- Co2CrGe [P6_3/mmc], (10-10) slab: ML-DFT-r2SCAN surface formation energy 1.88 J/m^2
- MnSi15Zr20 [P6_3/m], (0001) slab: ML-DFT-r2SCAN surface formation energy 1.96 J/m^2